compound	symmetry	functional	result
P6_3/mmc Cd(10-10)/Fm-3m CaO(100) stack	-	ML-r²SCAN+rVV10	d_min (film–substrate) 2.37 angstrom
Sr6RuAg5	Cmmm, orthorhombic	ML-r2SCAN meta-GGA	bandwidth of hyperbolic dispersion 0.000 eV
Ti2AsZn3	Imm2, orthorhombic	ML-r2SCAN meta-GGA	elastic stiffness C66 78.2 GPa
Mg2CaCl6	P-31m, trigonal	ML-r²SCAN+rVV10	predicted SOC-corrected minimum direct gap 6.23 eV